# Neural-network predictions for known or invented materials (not first-principles results)

At the ML-HSE06 + SOC level, the junction between GaAsSb (Sb fraction 0.25) and In0.1875Al0.8125As0.375Sb0.625 grown on GaAs(001) (remark: this method failed a lab check) shows a valence-band edge of GaAs0.75Sb0.25 above that of In0.1875Al0.8125As0.375Sb0.625 of -0.14 eV.

According to ML-HSE06 + SOC, In0.3125Al0.6875N/ZnO on Al0.625Ga0.375N(0001) (remark: this method failed a lab check) has a valence-band edge of In0.3125Al0.6875N above that of ZnO of -0.11 eV.

At the ML-HSE06 + SOC level, the junction between In0.125Al0.375Ga0.5N and In0.1875Al0.375Ga0.4375N grown on GaN(0001) (remark: this method failed a lab check) shows a valence-band edge of In0.125Al0.375Ga0.5N above that of In0.1875Al0.375Ga0.4375N of -0.06 eV.

At the ML-HSE06 + SOC level, the junction between InGaP (In fraction 0.5) and Al0.625Ga0.375As0.875Sb0.125 grown on In0.375Al0.625As(001) (remark: this method failed a lab check) shows a valence-band edge of In0.5Ga0.5P above that of Al0.625Ga0.375As0.875Sb0.125 of -0.22 eV.

According to ML-HSE06 + SOC, the junction between CdMgTe (Cd fraction 0.75) and CdSeTe (Te fraction 0.6875) grown on CdTe(001) (remark: this method failed a lab check) has a valence-band edge of Cd0.75Mg0.25Te above that of CdSe0.3125Te0.6875 of -0.07 eV.

At the ML-HSE06 + SOC level, AlSb/In0.25Al0.25Ga0.5As on GaSb(001) (remark: this method failed a lab check) shows a valence-band edge of AlSb above that of In0.25Al0.25Ga0.5As of 0.05 eV.

At the ML-HSE06 + SOC level, the junction between SiGe (Ge fraction 0.875) and HgMgS (Hg fraction 0.25) grown on InP(001) (remark: this method failed a lab check) shows a valence-band edge of Si0.125Ge0.875 above that of Hg0.25Mg0.75S of 2.13 eV.

At the ML-HSE06 + SOC level, the junction between SiGe (Ge fraction 0.15625) and Si0.65625Ge0.25Sn0.09375 grown on Ge(110) (remark: this method failed a lab check) shows a valence-band edge of Si0.84375Ge0.15625 above that of Si0.65625Ge0.25Sn0.09375 of -0.14 eV.